## Ir (space group Fm-3m), Si in dilute solid solution
ML-r2SCAN results
impurity solution energy relative to its pure element: -0.43 eV

## Cu (space group P63/mmc), dilute Ag solute
ML-r2SCAN results
impurity solution energy relative to its pure element: 0.55 eV

## Sn (space group Fd-3m), Ga in dilute solid solution
ML-r2SCAN results
impurity solution energy relative to its pure element: 0.20 eV

## face-centered cubic W, Ga in dilute solid solution
ML-r2SCAN results
impurity solution energy relative to its pure element: 0.78 eV

## Nb (space group Im-3m), Sr in dilute solid solution
ML-r2SCAN results
impurity solution energy relative to its pure element: 3.37 eV

## Ta (space group Im-3m), Ca in dilute solid solution
ML-r2SCAN results
impurity solution energy relative to its pure element: 3.01 eV